Rough figures, taken from calculations and perturbed at random

HfO2 [Pca21], Mg occupying one Hf site and Ta at a site normally held by Hf side by side / approximate HSE06 (remark: some electrons of Mg_Hf–Ta_Hf(-7) may be the host's own; Mg_Hf–Ta_Hf(-7) may not be converged; some electrons of Ta_Hf(-5) may be the host's own; Ta_Hf(-5) may not be converged) / energy released by the reaction Mg_Hf(-2) + Ta_Hf(-5) → Mg_Hf–Ta_Hf(-7) -1.17 eV